At the ML-DFT-r2SCAN level, ZnH (No. 10) shows a phonon free energy Fph(298 K) of 74 meV/atom. At the ML-r²SCAN+rVV10 level, GaSiTe3 (No. 62) shows a phonon free energy Fph(298 K) of -44 meV/atom.